- Cd2FeTa3 in P6_3/mmc, #194: ML-r2SCAN ε″ (interband, 1 eV) 42.8
- Fe4Hf5Mg in P4/mmm, #123: ML-r2SCAN ε″ (interband, 1 eV) 32.1
- Au4PtSr2 in Immm, #71: ML-r2SCAN ε″ (interband, 1 eV) 17.6
- Co2NbRh in C2, #5: ML-r2SCAN ε″ (interband, 1 eV) 35.1
- BaIn in Pm-3m, #221: ML-r2SCAN ε″ (interband, 1 eV) 23.4
- Ba2MgIn2 in C2/m: ML-r2SCAN ε″ (interband, 1 eV) 21.8
- Sc4Mg2Zr in Cmmm: ML-r2SCAN ε″ (interband, 1 eV) 40.9
- AlGa2Rh5 in I4/mmm, #139: ML-r2SCAN ε″ (interband, 1 eV) 43.9
- GaLa2Pd4Sn3 in P-4m2, #115: ML-r2SCAN ε″ (interband, 1 eV) 26.0
- CoNiO6Sr2 in I4/m, #87: ML-r²SCAN+U ε″ (interband, 1 eV) 13.5
- PdSiSrV in R3m, #160: ML-r²SCAN+rVV10 ε″ (interband, 1 eV) 16.9
- InRh7Th9Zn in R-3, #148: ML-r2SCAN ε″ (interband, 1 eV) 48.0
- PPd4Rh12 in Im-3m, #229: ML-r2SCAN ε″ (interband, 1 eV) 71
- Mn5NiSe4Te4 in P4/n, #85: ML-r²SCAN+rVV10 ε″ (interband, 1 eV) 16.3
- Hf2TaTl in P4/mmm, #123: ML-r2SCAN ε″ (interband, 1 eV) 26.3
- Co8Mg2Pt in C2/m, #12: ML-r2SCAN ε″ (interband, 1 eV) 42.7